Estimates for ideal, clean interfaces

Crystal	Functional	Remark	Work of separation [J m-2]
film of LaPb₃ (110) on SiGe (110)	surrogate r2SCAN+rVV10	this method failed a lab check: work of separation	1.65
film of TiW (100) [bcc (100)] on RbLaO₂ (0001)	surrogate r2SCAN+rVV10	this method failed a lab check: work of separation	0.36
Na(110) on Sr2TiO4(001) (K2NiF4 structure)	surrogate r2SCAN+rVV10	this method failed a lab check: a work of adhesion's change between two substrates	0.5
film of Cu₃Au (100) on Ca₂Ta₂O₇ (100)	surrogate r2SCAN+rVV10	this method failed a lab check: work of separation	0.95
film of Ta₆S (101̄) on Zn (101̄0)	surrogate r2SCAN+rVV10	-	2.42
Fm-3m PbF2(111) on R-3m KErTe2(11-20)	surrogate r2SCAN+rVV10	-	0.8
Pm-3m BaNbO3(111) on Fd-3m ZnGa2O4(111)	surrogate r2SCAN+rVV10	this method failed a lab check: work of separation	3.17
film of In₂O₃ (110) on ScAlO₃ (100)	surrogate r2SCAN+rVV10	-	1.91
film of Yb (110) on CuCl (110)	surrogate r2SCAN+rVV10	this method failed a lab check: work of separation	2.19
film of Zr₂Si (211) on RbLuSe₂ (0001)	surrogate r2SCAN+rVV10	this method failed a lab check: work of separation	0.32
F-43m GaSb(111)A on P-421m BaSe3(100)	surrogate r2SCAN+rVV10	-	1.02
I4/mmm Hf3Te2(001) on Fm-3m Ba2MgWO6(100)	surrogate r2SCAN+rVV10	this method failed a lab check: work of separation	0.4
film of Nb₃Se₄ (112̄0) on TbZn (100)	surrogate r2SCAN+rVV10	-	2.26
film of ZnTe (110) on ScN (100)	surrogate r2SCAN+rVV10	-	0.47
film of Al (110) on LaCuOSe (101)	surrogate r2SCAN+rVV10	this method failed a lab check: work of separation	1.3
film of bcc W (110) on ZrTe (101̄0)	surrogate r2SCAN+rVV10	-	1.91
film of Pd₁₃Te₃ (100) on KN₃ (001)	surrogate r2SCAN+rVV10	this method failed a lab check: work of separation	0.59
interface between In (101) and V-terminated SrVO₃ (001)	surrogate r2SCAN+rVV10	this method has passed no lab check, and failed one on pairs that react	0.8
film of CrSb (101̄0) on BaPdS₂ (110)	surrogate r2SCAN+rVV10	this method failed a lab check: work of separation	0.79
film of Mo₃Ga (110) on trigonal SiO₂ (101̄1)	surrogate r2SCAN+rVV10	this method failed a lab check: work of separation	3.14
interface between Pd (001) and BaWO₄ (101)	surrogate r2SCAN+rVV10	this method failed a lab check: a work of adhesion's change between two substrates	0.72
F-43m Li2AgSb(100) on Pmn21 AgCd2GaS4(100)	surrogate r2SCAN+rVV10	-	1.36
film of SiO₂ (001) [P4₃2₁2] on Bi₂SiO₅ (100)	surrogate r2SCAN+rVV10	-	2.54
film of LaAsTe (100) on ZnO (101̄0)	surrogate r2SCAN+rVV10	-	1.16
film of Li (110) on V₃S (110)	surrogate r2SCAN+rVV10	-	1.62
Fm-3m Pt(100) on Fm-3m ZrO2(110)	surrogate r2SCAN+rVV10	this method failed a lab check: work of separation	1.54
P63/mmc PtSn(10-10) on Fm-3m K2SnCl6(110)	surrogate r2SCAN+rVV10	this method failed a lab check: work of separation	0.35
Im-3m W(110) on Pbcn W2C(010)	surrogate r2SCAN+rVV10	-	5.7
film of NiMnSb (111) on V₂MoO₈ (010)	surrogate r2SCAN+rVV10	this method failed a lab check: work of separation	3.17
film of ErMg (100) on La₂Zr₂O₇ (110)	surrogate r2SCAN+rVV10	this method failed a lab check: work of separation	1.39
film of TaB₂ (101̄1) on KErTe₂ (0001)	surrogate r2SCAN+rVV10	this method failed a lab check: work of separation	0.33
film of HfTe₃ (001) on Pt₃Ge₂ (001)	surrogate r2SCAN+rVV10	-	0.73